Approximate values from a learned model for possibly hypothetical materials

| Formula | Space group | Functional | r²SCAN bandgap including SOC [eV] |
|---|---|---|---|
| CdSiN2 | I-42d | ML-r2SCAN + SOC | 2.16 |
| RbLi2ZnCoH8 | P2_1 | ML-r2SCAN + SOC | 2.37 |